We study Zn₂GeS₄, whose ML-estimated elastic stiffness c_13 is 44.7 gigapascals.